Estimated by a model fitted to DFT

[ML-predicted HSE06] Si-I, Ag at a site normally held by Si paired with Sc occupying one Si site at nearest-neighbour distance (remark: shallow levels aren't counted): transition level above valence band (+1/0) = 0.14 eV
[ML-estimated HSE06] zinc-blende GaP [F-43m], Fe at a site normally held by Ga directly beside Fe occupying one Ga site (remark: shallow levels aren't counted): 0/-1 level relative to the VBM = 0.97 eV
[estimated HSE06] wurtzite AlN, single Ga atom replacing Al in the first coordination shell of one Fe atom in place of a host Al atom (remark: shallow levels aren't counted): transition level above valence band (0/-1) = 3.39 eV
[surrogate HSE06] zinc-blende GaAs, complex of the Sn_Ga substitutional defect and Li at a site normally held by Ga at nearest-neighbour separation (remark: shallow levels aren't counted): ε(0/-1) above the valence band maximum = 0.05 eV
[ML-predicted HSE06] Hf0.5Zr0.5O2 in hafnia's polar orthorhombic form, with Hf and Zr in alternate (001) planes, one C atom in an interstitial position with La on the Hf sublattice as its nearest neighbour (remark: shallow levels aren't counted): ε(-1/-3) − E_V = 3.85 eV
[estimated HSE06] cubic ZnSe, single Li atom replacing Zn paired with Ge at a site normally held by Zn at nearest-neighbour distance (remark: shallow levels aren't counted): location of ε(+1/-1) above the valence band edge = 1.78 eV
[surrogate HSE06] BN [F-43m], Re-on-B substitution and Se on the N sublattice on neighbouring sites (remark: shallow levels aren't counted): energy of the -1/-2 transition above the valence band top = 5.71 eV
[ML-HSE06] baddeleyite (ZrO2), F on the O sublattice adjacent to Ba at a site normally held by Zr (remark: shallow levels aren't counted): transition level above valence band (+1/-1) = 1.44 eV